Estimated by a model fitted to DFT

At the surrogate HSE06 level, a complex of Te on the Ge site and substitutional Zn on the Ge sublattice in Ge-I shows a binding energy of the pair in charge state 0 of 1.45 eV.